Approximate values from a learned model for known or invented materials (not calculations):

formula, space group, system, functional, remark, result
"PtAl2 on Si(001), with segregated W", -, -, ML-r2SCAN with HSE06 band edges, this method failed a lab check, n-type barrier height 0.61 eV
C69Si20N6H5 glass (density 2.328 g/cm³), -, -, ML-r2SCAN+rVV10, a learned potential made the glass, Young's modulus of elasticity 200 GPa
WMoSe4, "Amm2, orthorhombic", Se_W defect, ML-HSE06 hybrid DFT, further charges may be stable, acceptor ionization energy (0/-) 0.77 eV
(Ta2O5)0.538(GeO2)0.169(TiO2)0.169(HfO2)0.123 glass, -, -, ML-r2SCAN meta-GGA, a learned potential made the glass, εs 17.5